Estimated by a model fitted to DFT

* wurtzite BeO (P63mc), Cu_Be-O_Be pair: ML-predicted HSE06 (remark: shallow levels aren't counted) charge transition level (0/-1) below the conduction band minimum 5.64 eV
* monoclinic HfO2, arsenic replacing an oxygen atom paired with substitutional yttrium on the hafnium sublattice: estimated HSE06 complex binding energy for total charge +4 1.47 eV
* zinc-blende InP, Ca-on-In substitution next to the In vacancy: ML-predicted HSE06 (remark: shallow levels aren't counted) transition level for 0/-1 relative to the VBM 0.89 eV
* β-Ga2O3, molybdenum substituting for gallium beside a Mn_Ga substitution: surrogate HSE06 pair binding energy for a Fermi level at mid-gap 0.28 eV
* MgO (Fm-3m), Cr interstitial, q = +2, rock-salt: ML-r2SCAN hopping barrier for long-range diffusion 0.72 eV
* 4H-SiC, extra N atom between lattice sites paired with Mg at a site normally held by Si at nearest-neighbour distance: ML-predicted HSE06 (remark: shallow levels aren't counted) -1/-2 transition level relative to the CBM (downward) 0.71 eV
* alpha-Ge, Bi_Ge-Li_i complex: ML-HSE06 E_B (neutral) 0.06 eV
* Si (Fd-3m), Co_Si–V_Si pair with charge 0, diamond-cubic: ML-HSE06 energy barrier for diffusion (excluding formation) 1.25 eV
* diamond (C), 1NN complex of interstitial Be with the N interstitial: estimated HSE06 charge-neutral pair binding energy 4.09 eV
* alpha-quartz GeO2 (P3121), Al-on-Ge substitution in the first coordination shell of Ca on the Ge sublattice: surrogate HSE06 (remark: shallow levels aren't counted) ε(-2/-3) referenced to the valence band edge 4.05 eV
* corundum (Al2O3), single O interstitial adjacent to substitutional Be on the Al site: estimated HSE06 (remark: shallow levels aren't counted) transition level below conduction band (0/-1) 5.99 eV
* 2H-AlN, nearest-neighbour pair of the Sn_Al substitutional defect and B occupying one Al site: ML-HSE06 binding energy at E_F = mid-gap 0.21 eV